Surrogate-model predictions

* hexagonal Zr3Al3C5(0001)/β-Mo2N(100) stack: surrogate r2SCAN+rVV10 work per unit area to separate the interface into two free surfaces 2.98 J/m²
* cubic NbRuSb(100)/orthorhombic Zn2SnO4(001) [spinel (100)] stack: surrogate r2SCAN+rVV10 work per unit area to separate the interface into two free surfaces 1.87 J/m²
* tetragonal CuMnAs(001)/α-Al(100) stack: surrogate r2SCAN+rVV10 work per unit area to separate the interface into two free surfaces 3.12 J/m²
* Au(111) on a CrB-type VB(111) substrate: surrogate r2SCAN+rVV10 (remark: this method has passed no lab check, and failed one on pairs that react) reversible work per unit area to separate the interface into two free surfaces 3.01 J/m²
* orthorhombic Co2Si(100)/cubic MgAu(100) stack: surrogate r2SCAN+rVV10 work per unit area to separate the interface into two free surfaces 3.31 J/m²
* Pd(001) on a Pb-terminated tetragonal perovskite-type PbTiO3(100) substrate: surrogate r2SCAN+rVV10 (remark: this method failed a lab check: a work of adhesion's change between two substrates) reversible work per unit area to separate the interface into two free surfaces 1.18 J/m²
* Im-3m Nb(110) on Pnma BaCl2(001): surrogate r2SCAN+rVV10 (remark: this method failed a lab check: work of separation) work per unit area to separate the interface into two free surfaces 0.7 J/m²
* orthorhombic TiGe2(111)/hexagonal Sc2O2S(0001) stack: surrogate r2SCAN+rVV10 (remark: this method failed a lab check: work of separation) work per unit area to separate the interface into two free surfaces 0.36 J/m²
* P42/mnm MoO2(100) on P21/c NdPO4(001): surrogate r2SCAN+rVV10 (remark: this method failed a lab check: work of separation) work per unit area to separate the interface into two free surfaces 0.53 J/m²
* C2/m TaAs2(20-1) on Fm-3m PbS(100): surrogate r2SCAN+rVV10 (remark: this method failed a lab check: work of separation) work per unit area to separate the interface into two free surfaces 0.75 J/m²
* Ni(001) on a matlockite-type LaOCl(001) substrate: surrogate r2SCAN+rVV10 (remark: this method failed a lab check: a work of adhesion's change between two substrates) reversible work per unit area to separate the interface into two free surfaces 0.77 J/m²
* fcc Pt(110)/monoclinic CuAl(001) stack: surrogate r2SCAN+rVV10 work per unit area to separate the interface into two free surfaces 4.65 J/m²